Approximate values from a learned model for real and hypothetical materials:

ML-r2SCAN+rVV10 run on amorphous Ta0.38Te0.62 (remark: a learned potential made the glass) finished: E = 39.0 GPa
ML-r2SCAN+rVV10 run on amorphous B-Si-H (41 at.% Si and 7 at.% H, balance B, ρ = 2.066 g/cm³) (remark: a learned potential made the glass) finished: E = 126 GPa
ML-r2SCAN+rVV10 run on amorphous B0.37Li0.22Sr0.21Ca0.2O1.075 (remark: a learned potential made the glass) finished: E = 61 GPa
ML-r2SCAN+rVV10 run on amorphous Te0.7Ti0.3O2 (remark: a learned potential made the glass) finished: E = 55 GPa
ML-r2SCAN run on Co0.72Ti0.1B0.04P0.14 glass (remark: a learned potential made the glass; the modulus is about 15% above a fully relaxed glass's) finished: E = 163 GPa
ML-r2SCAN+rVV10 run on amorphous Si0.77Zr0.18B0.05O1.97 (remark: a learned potential made the glass) finished: E = 64 GPa
ML-r2SCAN run on Ti0.32Ni0.27Fe0.21La0.2 glass (remark: a learned potential made the glass; the modulus is about 15% above a fully relaxed glass's) finished: E = 60 GPa
ML-r2SCAN+rVV10 run on amorphous Zr0.12C0.88 (ρ = 2.315 g/cm³) (remark: a learned potential made the glass) finished: E = 247 GPa
ML-r2SCAN+rVV10 run on amorphous Si71Al26Pb3 oxide (remark: a learned potential made the glass) finished: E = 71 GPa
ML-r2SCAN+rVV10 run on amorphous In65Sn19Zn11As5 oxide (remark: a learned potential made the glass) finished: E = 109 GPa
ML-r2SCAN run on Mo0.56Ti0.35B0.09 glass (remark: a learned potential made the glass; the modulus is about 15% above a fully relaxed glass's) finished: E = 137 GPa
ML-r2SCAN+rVV10 run on amorphous Ta0.47Si0.4In0.13O2.17 (remark: a learned potential made the glass) finished: E = 76 GPa
ML-r2SCAN run on amorphous Co65Ni15B20 (remark: a learned potential made the glass; the modulus is about 15% above a fully relaxed glass's) finished: E = 168 GPa
ML-r2SCAN run on Co0.72Fe0.12B0.16 glass (remark: a learned potential made the glass; the modulus is about 15% above a fully relaxed glass's) finished: E = 171 GPa
ML-r2SCAN run on Co0.8Y0.13Hf0.07 glass (remark: a learned potential made the glass; the modulus is about 15% above a fully relaxed glass's) finished: E = 112 GPa
ML-r2SCAN+rVV10 run on amorphous In0.79Lu0.21O1.5 (remark: a learned potential made the glass) finished: E = 109 GPa